Neural-network predictions for materials that may not exist (not simulated directly).

C5H9LuN2O8 [C222_1, No. 20] | ML-r2SCAN+rVV10 | C66: 16.1 GPa
Ca2ZrIn6S13 [Cmm2] | ML-r²SCAN | C66: 18.0 GPa
TiMg10Ca3N2 [P4/mmm, No. 123] | ML-r²SCAN | C66: 32.9 GPa
ErPdSi [Pnma] | ML-r²SCAN | C66: 55.5 GPa